Surrogate-model predictions

ML-HSE06 gives Se on O's site next to Zr on Al's site in α-Al2O3 (R-3c) an E_bind (Se_O^0 + Zr_Al^- → (Se_O–Zr_Al)^-, isolated defects minus complex) of 0.73 eV. ML-predicted HSE06 gives the Zn–Y complex (Zn_Ga–Y_Ga) in InGaZnO4 (P2/m) (an ordered alloy) an E_bind (Y_Ga^+ + Zn_Ga^0 → (Y_Ga–Zn_Ga)^+, isolated defects minus complex) of 0.27 eV. estimated HSE06 predicts that a vacancy of O next to interstitial N in monoclinic HfO2 (P21/c) has an E_bind (Fermi level at the host's own trapped hole's level, isolated defects minus complex) of -0.52 eV. ML-predicted HSE06 gives the Y–K complex (Y_Zr–K_Hf) in HfZrO4 (Pc) (an ordered alloy) an E_bind (K_Hf^2+ + Y_Zr^0 → (K_Hf–Y_Zr)^2+, isolated defects minus complex) of 0.22 eV. surrogate HSE06 gives the K–Fe complex (K_W–Fe_W) in 2H-WSe2 an E_bind (Fe_W^0 + K_W^3- → (Fe_W–K_W)^3-, isolated defects minus complex) of 0.24 eV. ML-predicted HSE06 gives the Na–Li complex (Na_i–Li_i) in bromellite (BeO) an E_bind (Li_i^+ + Na_i^+ → (Li_i–Na_i)^2+, isolated defects minus complex) of -0.66 eV. ML-HSE06 predicts that the Cu–Y complex (Cu_i–Y_Ga) in GaN has an E_bind (Y_Ga^0 + Cu_i^- → (Y_Ga–Cu_i)^-, isolated defects minus complex) of 0.43 eV. ML-predicted HSE06 gives the Be–Be complex (Be_i–Be_Ga) in GaP an E_bind (Be_Ga^- + Be_i^2+ → (Be_Ga–Be_i)^+, isolated defects minus complex) of 1.35 eV. estimated HSE06 predicts that the Cl–Al complex (Cl_i–Al_In) in bixbyite In2O3 (Ia-3) has an E_bind (neutral defects, isolated defects minus complex) of 0.48 eV. ML-HSE06 gives the S–Na complex (S_O–Na_Ge) in quartz-type GeO2 an E_bind (Fermi level at the host's own trapped hole's level, isolated defects minus complex) of 5.03 eV. ML-estimated HSE06 gives the F–La complex (F_i–La_Sn) in rutile SnO2 an E_bind (n-type limit, EF = Ec, isolated defects minus complex) of 0.25 eV. ML-predicted HSE06 gives the Li–F complex (Li_i–F_O) in ZnO an E_bind (p-type limit, EF = Ev, isolated defects minus complex) of -0.54 eV. estimated HSE06 gives the Se–Bi complex (Se_Si–Bi_Si) in zinc-blende SiGe (an ordered alloy) an E_bind (Bi_Si^- + Se_Si^0 → (Bi_Si–Se_Si)^-, isolated defects minus complex) of 0.29 eV. ML-HSE06 gives the Se–Al complex (Se_O–Al_Ga) in β-Ga2O3 an E_bind (n-type limit, EF = Ec, isolated defects minus complex) of -0.14 eV. ML-HSE06 predicts that the Te–Ba complex (Te_S–Ba_Mo) in molybdenite (MoS2) (P6_3/mmc) has an E_bind (Ba_Mo^0 + Te_S^0 → (Ba_Mo–Te_S)^0, isolated defects minus complex) of 0.57 eV. ML-predicted HSE06 predicts that the K–Ca complex (K_Si–Ca_C) in 4H-SiC has an E_bind (Ca_C^- + K_Si^- → (Ca_C–K_Si)^2-, isolated defects minus complex) of 3.03 eV. estimated HSE06 gives the S–Ga complex (S_O–Ga_Y) in cubic Y2O3 (Ia-3) an E_bind (Ga_Y^0 + S_O^0 → (Ga_Y–S_O)^0, isolated defects minus complex) of 1.3 eV. ML-estimated HSE06 gives In on Si's site next to P on Si's site in HfSiO4 (I41/amd) an E_bind (In_Si^- + P_Si^+ → (In_Si–P_Si)^0, isolated defects minus complex) of 0.38 eV. ML-HSE06 predicts that the Li–Cl complex (Li_i–Cl_N) in zinc-blende BN has an E_bind (Cl_N^2+ + Li_i^+ → (Cl_N–Li_i)^3+, isolated defects minus complex) of -1.52 eV. ML-predicted HSE06 gives the Zn–N complex (Zn_Ge–N_Ge) in Ge an E_bind (n-type limit, EF = Ec, isolated defects minus complex) of 0.6 eV. ML-estimated HSE06 predicts that the Sb–As complex (Sb_Si–As_Si) in alpha-quartz SiO2 has an E_bind (n-type limit, EF = Ec, isolated defects minus complex) of 0.2 eV. ML-predicted HSE06 gives the K–C complex (K_i–C_S) in zinc-blende ZnS an E_bind (n-type limit, EF = Ec, isolated defects minus complex) of 1.15 eV. estimated HSE06 predicts that the Mn–Al complex (Mn_i–Al_Si) in β-Si3N4 has an E_bind (Al_Si^- + Mn_i^+ → (Al_Si–Mn_i)^0, isolated defects minus complex) of 0.89 eV. ML-HSE06 gives the Pt–Ge complex (Pt_Si–Ge_Si) in Si an E_bind (Ge_Si^0 + Pt_Si^+ → (Ge_Si–Pt_Si)^+, isolated defects minus complex) of 0.06 eV. ML-estimated HSE06 gives Al on In's site next to interstitial Ni in CuAu-I ordered InGaAs2 (P-4m2) (an ordered alloy) an E_bind (Al_In^0 + Ni_i^0 → (Al_In–Ni_i)^0, isolated defects minus complex) of 0.11 eV. estimated HSE06 predicts that the O–Br complex (O_i–Br_Te) in CdTe has an E_bind (p-type limit, EF = Ev, isolated defects minus complex) of 0.23 eV. ML-HSE06 gives La on Ga's site next to Ta on Ga's site in zinc-blende GaSb (F-43m) an E_bind (EF = Ev + Eg/2, isolated defects minus complex) of 0.07 eV. ML-estimated HSE06 predicts that In on Ti's site next to interstitial O in tetragonal SrTiO3 (I4/mcm) has an E_bind (In_Ti^- + O_i^0 → (In_Ti–O_i)^-, isolated defects minus complex) of -0.08 eV. ML-predicted HSE06 gives the Li–O complex (Li_i–O_As) in GaAs an E_bind (O_As^+ + Li_i^+ → (O_As–Li_i)^2+, isolated defects minus complex) of -0.14 eV. ML-predicted HSE06 predicts that Li on Al's site next to Te on N's site in wurtzite AlN (P63mc) has an E_bind (EF = Ev + Eg/2, isolated defects minus complex) of 2.24 eV. ML-HSE06 gives the Ge–F complex (Ge_Ti–F_O) in anatase TiO2 an E_bind (F_O^+ + Ge_Ti^0 → (F_O–Ge_Ti)^+, isolated defects minus complex) of 0.02 eV. ML-predicted HSE06 gives bromine substituting for arsenic next to fluorine substituting for arsenic in zinc-blende BAs an E_bind (Br_As^+ + F_As^+ → (Br_As–F_As)^2+, isolated defects minus complex) of 0.81 eV.